Values estimated by a neural network (not first-principles results)

We ran ML-TASK on Ag<sub>2</sub>ThO<sub>3</sub> [No. 19] and found that its predicted bandgap energy is 2.34 eV.

When amorphous Fe62Y34Mo4 is calculated with ML-r2SCAN meta-GGA (remark: a learned potential made the glass), the density is 6.05 g/cm³.

We ran ML-GGA-PBEsol on La<sub>3</sub>Pt<sub>4</sub> [No. 148] and found that its ΔH<sub>f</sub> is -1.09 eV/atom.

When amorphous Ga<sub>38</sub>Ge<sub>38</sub>As<sub>24</sub> is calculated with ML-r²SCAN+rVV10 (remark: a learned potential made the glass), the density is 5.33 g/cm³.

We ran ML-r2SCAN meta-GGA on crystalline Hf3WC4 on amorphous Al2O3 with 4.5 O/nm² between them (remark: a learned potential made the glass) and found that its unrelaxed work of separation is 2.74 J/m^2.

When VW<sub>3</sub>C<sub>2</sub> [No. 7] is calculated with ML-r2SCAN meta-GGA, the predicted bandgap energy is 0.00 eV.

When K<sub>6</sub>ZnS<sub>4</sub> [No. 186] is calculated with ML-TASK, the predicted bandgap energy is 3.91 eV.

We ran ML-r2SCAN meta-GGA on largely disordered AgAl on top of Al<sub>2</sub>O<sub>3</sub>, interfacial oxygen 2 nm⁻² (remark: a learned potential made the glass; this method failed a lab check) and found that its WF_eff is 3.82 eV.